Zr$_{24}$Fe$_{2}$Ni$_{4}$Ir$_{3}$ (P6$_{3}$/mmc, hexagonal)
functional: ML-DFT-r2SCAN
plasma energy: 1.72 eV

Al$_{4}$As$_{2}$O$_{9}$ (Pbam, orthorhombic)
functional: ML-DFT-r2SCAN
remark: without LO-TO splitting
maximum zone-center phonon frequency (no LO-TO splitting): 988 cm⁻¹